Surrogate-model predictions

Calculations on Sb on Zn's site next to Zr on In's site in InGaZnO4 (P2/m) (an ordered alloy) with ML-HSE06 yield a binding energy (positive if they attract) (between neutral defects) of -0.14 eV.
Calculations on a C–Mo defect pair (C<sub>Ge</sub>–Mo<sub>Ge</sub>) in rutile germanium(IV) oxide (P4<sub>2</sub>/mnm, no. 136) with ML-estimated HSE06 yield a binding energy (positive if they attract) (C_Ge(0) + Mo_Ge(+2) → C_Ge–Mo_Ge(+2)) of 0.77 eV.
Calculations on interstitial W (W<sub>i</sub>) diffusion in GaP (gallium monophosphide) (+2 charge state) with ML-estimated HSE06 yield a migration barrier of 1.56 eV.
With ML-predicted HSE06, we obtain for a Mg–Si defect pair (Mg<sub>Ti</sub>–Si<sub>O</sub>) in rutile titanium(IV) oxide (P4<sub>2</sub>/mnm, no. 136) (remark: shallow levels aren't counted) a transition level above valence band (+2/0) of 2.7 eV.
Calculations on a Zr–Mn defect pair (Zr<sub>B</sub>–Mn<sub>i</sub>) in c-boron nitride with ML-estimated HSE06 (remark: shallow levels aren't counted) yield a transition level above valence band (+2/+1) of 2.98 eV.
Calculations on interstitial Si (Si<sub>i</sub>) diffusion in monoclinic hafnium(IV) oxide (P2<sub>1</sub>/c, no. 14) (neutral) with ML-HSE06 yield a migration barrier of 2.15 eV.
With ML-predicted HSE06, we obtain for an interstitial N atom paired with an interstitial vanadium atom in Si (elemental silicon) a binding energy (positive if they attract) (N_i(0) + vanadium_i(+1) → N_i–vanadium_i(+1)) of 2.13 eV.
Calculations on Be incorporated on the Si sublattice paired with vanadium incorporated on the Si sublattice in 4H-carborundum with ML-estimated HSE06 (remark: shallow levels aren't counted) yield a transition level above valence band (0/-1) of 0.65 eV.
With ML-r2SCAN, we obtain for interstitial Cr (Cr<sub>i</sub>) diffusion in GaN (gallium mononitride) (+4 charge state) a migration barrier of 1.72 eV.
With ML-HSE06, we obtain for interstitial Sb (Sb<sub>i</sub>) diffusion in Ge (germanium) (+1 charge state) a migration barrier of 1.05 eV.
With estimated HSE06, we obtain for Ag on Si's site next to interstitial H in HfSiO4 (I41/amd) (remark: shallow levels aren't counted) a transition level above valence band (0/-1) of 1.77 eV.
With surrogate HSE06, we obtain for a Ba–Co defect pair (Ba<sub>Al</sub>–Co<sub>i</sub>) in theta-aluminum(III) oxide (C2/m, no. 12) a binding energy (positive if they attract) (between neutral defects) of 4.82 eV.
Calculations on a vacancy–C defect pair (V<sub>O</sub>–C<sub>i</sub>) in beta-gallium sesquioxide (C2/m, no. 12) with ML-predicted HSE06 (remark: shallow levels aren't counted) yield a transition level above valence band (+4/+3) of 1.67 eV.
Calculations on a vacancy–C defect pair (V<sub>W</sub>–C<sub>i</sub>) in 2H-tungsten(IV) selenide (P6<sub>3</sub>/mmc, no. 194) with ML-estimated HSE06 (remark: shallow levels aren't counted) yield a transition level below conduction band (+1/0) of 1.3 eV.
With ML-estimated HSE06, we obtain for an Ag–Ag defect pair (Ag<sub>Al</sub>–Ag<sub>Al</sub>) in AlN (aluminium nitride) a binding energy (positive if they attract) (Ag_Al(-2) + Ag_Al(-1) → Ag_Al–Ag_Al(-3)) of -0.52 eV.
With ML-estimated HSE06, we obtain for Hf on In's site next to Se on O's site in bixbyite In2O3 (Ia-3) (remark: shallow levels aren't counted) a transition level below conduction band (+3/+1) of 1.59 eV.